These calculated values have been blurred a little, so none is exact

approximate HSE06 run on wurtzite BeO, Ti_i in charge state +4 (remark: In r2SCAN another form that isn't compact lies up to 0.1 eV below the one that the barrier counts from) finished: migration enthalpy (within the (0 0 1) plane) = 2.37 eV
approximate r2SCAN run on Ga2O3 in C2/m, C migration by the vacancy mechanism, β-phase, on O's site, paired with a vacancy of O, charge 0 finished: diffusion barrier (along [0 1 0]) = 2.62 eV
approximate r2SCAN run on bixbyite Sc2O3, N_O with a neighbouring V_O with charge +1 finished: migration energy (in all three dimensions) = 1.72 eV
approximate r2SCAN run on bcc Ta, Zn_Ta-V_Ta pair finished: migration barrier (in all three dimensions) = 1.12 eV
approximate r2SCAN run on ZrSiO4, O-site S with an adjacent O vacancy in charge state +2, zircon-type finished: energy barrier for diffusion (excluding formation) (in all three dimensions) = 2.6 eV
approximate r2SCAN run on zinc-blende ZnS, +1 state of N_S + V_S complex finished: migration barrier (in all three dimensions) = 2.8 eV
approximate r2SCAN run on Ti in P63/mmc, B migration by the interstitial mechanism, hcp finished: activation energy for migration (within the (0 0 1) plane) = 1.58 eV
approximate r2SCAN run on wurtzite AlN, interstitial Ca carrying total charge +2 finished: migration barrier (within the (0 0 1) plane) = 0.61 eV
approximate DFT (r2SCAN) run on SiC in P63mc, vanadium migration by the interstitial mechanism, 4H, charge 0, unpaired electrons: 1 (remark: The lowest form's or the saddle's largest moves, in the smaller cell and then in HSE06, add up to over 0.8 Å, so HSE06's value is less sure) finished: energy barrier for migration within the (0 0 1) plane = 3.27 eV
approximate r2SCAN run on rhombohedral LaAlO3, +2 state of Cu in interstitial configuration, unpaired electrons: 1 finished: migration barrier (in all three dimensions) = 2.06 eV
approximate r2SCAN run on ZnO in P63mc, Be substituting Zn and migrating via a Zn vacancy with charge -2, wurtzite finished: diffusion barrier (in all three dimensions) = 1.71 eV
approximate HSE06 run on ZnSe in F-43m, migration of interstitial W, zinc-blende, charge +3, unpaired electrons: 3 finished: migration barrier (in all three dimensions) = 1.89 eV
approximate HSE06 run on bixbyite Y2O3, Ta interstitial carrying total charge +2, unpaired electrons: 3 (remark: If the spin changes on the way, to 1 unpaired electrons, the barrier in r2SCAN could be as low as 2.12 eV; If the spin changes on the way, to 1 unpaired electrons, the barrier in HSE06 could be as low as 2.26 eV) finished: energy barrier for diffusion (excluding formation) (in all three dimensions) = 2.39 eV
approximate r2SCAN run on InGaAs2 in P-4m2, Br interstitial [-1], ordered zinc-blende finished: diffusion barrier (within the (0 0 1) plane) = 0.95 eV
approximate HSE06 run on anatase TiO2, interstitial Pt in the +2 charge state finished: migration enthalpy (in all three dimensions) = 1.98 eV
approximate r2SCAN run on Hf0.5Zr0.5O2 in hafnia's polar orthorhombic form, with Hf and Zr in alternate (001) planes, Si_int^+4 finished: activation energy for migration (along [1 0 0]) = 2.62 eV
approximate r2SCAN run on C, mobile interstitial Ti in charge state 0, diamond-cubic finished: diffusion barrier (in all three dimensions) = 1.5 eV
approximate r2SCAN run on AlAs in F-43m, In_Al with a neighbouring V_Al [-3], zinc-blende finished: hopping barrier for long-range diffusion (in all three dimensions) = 1.89 eV
approximate HSE06 run on YOF, Y-site In with an adjacent Y vacancy in the -3 charge state, rhombohedral finished: rate-limiting migration barrier (within the (0 0 1) plane) = 3.33 eV
approximate r2SCAN run on HfSiO4 in I41/amd, -1 state of interstitially diffusing P, zircon-type finished: migration barrier (along [0 0 1]) = 1.04 eV
approximate r2SCAN run on Al2O3 in C2/m, calcium migration by the vacancy mechanism, θ-phase, on Al's site, paired with a vacancy of Al, charge -4 (remark: r2SCAN's barrier changed by +0.33 eV from the smaller supercell to the larger, so it may not be converged in the cell's size) finished: migration barrier (along [0 1 0]) = 3.15 eV
approximate r2SCAN run on ZrN in Fm-3m, Co_Zr–V_Zr complex, rock-salt (remark: The lowest form has the vacancy as far from the guest as the definition allows, so they may repel, and be kept together only by the definition) finished: migration barrier (in all three dimensions) = 3.2 eV
approximate HSE06 run on zinc-blende GaAs, interstitially diffusing Mo carrying total charge +2, unpaired electrons: 2 (remark: If the spin changes on the way, to 4 unpaired electrons, the barrier in r2SCAN could be as low as 1.17 eV; If the spin changes on the way, to 4 unpaired electrons, the barrier in HSE06 could be as low as 1.20 eV) finished: migration energy (in all three dimensions) = 2.1 eV